Machine-learning estimates (not simulated directly).

the InAs0.1875P0.3125Sb0.5/Al0.375Ga0.625As0.875Sb0.125 interface on GaSb(001) was studied in ML-HSE06 with spin–orbit coupling (remark: this method failed a lab check), where its valence band offset ΔEv (positive if lower in Al0.375Ga0.625As0.875Sb0.125) equals 0.14 eV.
PuB2Ge [#166] was studied in ML-r2SCAN meta-GGA, where its predicted band gap equals 0.00 eV.
Within ML-r2SCAN meta-GGA, Ru3Ge2B2 [#65] is found to have a K0 of 225 GPa.
Within ML-HSE06 hybrid DFT, CdInO5P [#15] is found to have a predicted band gap of 3.96 eV.